Predictions of a model fitted to DFT for possibly hypothetical materials (not calculations):

ML-r²SCAN on a learned potential's paths predicts that copper diffusion via vacancies in copper palladium germanide CuPdGe (P4/nmm) (path: the easiest) has a migration barrier E$_m$ of 0.55 eV.
ML-r²SCAN+rVV10 with HSE06 band edges predicts that Cmc21 Si2N2O(010) on P3121 Se(10-10) has a barrier height for holes going from Si$_2$N$_2$O to Se of -1.41 eV.
ML-r²SCAN+rVV10 gives the hafnium tin selenide HfSnSe$_3$ (Pnma) (temperature: 300) an isotopically pure average lattice thermal conductivity at 300 K (r2SCAN, BTE) of 1.57 W m-1 K-1.
ML-HSE06 gives BCsHfNb$_2$O$_{12}$Ra$_3$ (P4bm) an estimated band-gap energy of 3.29 eV.